Estimated by a model fitted to DFT

At the estimated HSE06 level, the nearest-neighbour configuration of Sr occupying one Al site and Sb substituting for Al in wurtzite AlN shows a complex binding energy with E_F at mid-gap of 1.1 eV.